Estimates, from a fitted model

Columns: ML-estimated Knoop hardness [GPa]; ML-estimated mean atomic volume [Å³]; ML-estimated formation enthalpy [eV/atom]; ML-estimated thermal conductivity [W/(m K)]
NdTaTe4, 1.70 30.0 -0.89 0.89
VNbZrHfSi, 8.4 17.83 -0.54 17.9
cubic PdMoNiCd (Fm-3m), 3.16 14.92 -0.06 20.4
CaH6, 1.97 9.51 -0.18 4.66
Mg2Hf4O, 5.1 18.79 -0.84 16.4
ordered Ba0.75Sr1.25Si, 1.72 34.8 -0.42 0.96
Ti0.12V0.88C, 33.5 9.40 -0.57 24.5
Zn2K6SrH12, 1.71 17.35 -0.35 1.59
BiAgTa2Se6, 1.98 23.6 -0.62 0.88
Cr2Ce2C3, 9.6 14.01 -0.43 5.3
Ti0.85W0.15C, 32.6 10.35 -0.87 29.7
Ti0.91Nb0.09C, 31.0 10.57 -0.97 35.5
Ta0.76Zr0.24C, 21.0 11.34 -0.85 41.6
Al12Cu4Mg5Si6Sm5 (P4/mmm), 5.4 18.69 -0.45 24.3
HfO, 16.2 12.10 -2.80 12.6
Pd4Ir2Sc2Si, 6.5 15.10 -0.88 12.4
BaHoCuO3, 5.5 17.01 -2.80 2.05
Mn0.645Y1.505Ir5B2, 10.6 14.26 -0.62 8.7
GaPr3As4, 4.76 24.8 -1.31 1.96
Y7Zn18CoGe9C, 4.78 17.44 -0.47 8.4
GdIr2.9Al0.1B2, 13.9 13.45 -0.67 15.1
YbB2Au2, 6.5 14.58 -0.39 23.1
Bi21Se25, 1.03 29.4 -0.30 0.84
BaCa2Bi2, 1.49 39.2 -1.06 2.23